Estimates for ideal, clean interfaces

I4/mmm TiH2(101) on Pm-3m ErMg(111); estimated r2SCAN+rVV10; interfacial work of separation 2.13 J m-2
R-3m Bi4Se3(0001) on Pmn21 TaIrTe4(001); estimated r2SCAN+rVV10; interfacial work of separation 0.33 J m-2
Fd-3m ZrW2(100) on Fd-3m Si(111); estimated r2SCAN+rVV10 (remark: this method failed a lab check: work of separation); interfacial work of separation 4.54 J m-2
Pm-3n Mo3Ge (100)/P63/mmc ZrNi3 (10-11); estimated r2SCAN+rVV10; interfacial work of separation 4.93 J m-2
Pm-3m LaZn (100)/P-3m1 Ti2O (0001); estimated r2SCAN+rVV10; interfacial work of separation 3.14 J m-2
P21/c Sr2B2O5 (001)/Pnma NdRhO3 (100); estimated r2SCAN+rVV10; interfacial work of separation 1.54 J m-2
I-42m Cu2CdSiTe4 (103)/R-3m AgScO2 (0001); estimated r2SCAN+rVV10; interfacial work of separation 1.17 J m-2
Fd-3m CoCr2O4(110) on Fm-3m CaS(100); estimated r2SCAN+rVV10; interfacial work of separation 1.13 J m-2